β-Al$_{0.25}$In$_{0.5}$Ga$_{1.25}$O$_{3}$–β-Al$_{0.25}$Ga$_{1.75}$O$_{3}$ heterointerface on a (001) β-Al$_{1.5}$In$_{0.5}$O$_{3}$ substrate / an ML model of a dielectric-dependent hybrid with spin–orbit coupling (remark: this method failed a lab check) / electron barrier from the first layer into the second: 0.38 eV
AgTaO$_{3}$–YInO$_{3}$ heterointerface on a (001) NdScO$_{3}$ substrate / an ML model of a dielectric-dependent hybrid with spin–orbit coupling (remark: this method failed a lab check) / electron barrier from the first layer into the second: 1.10 eV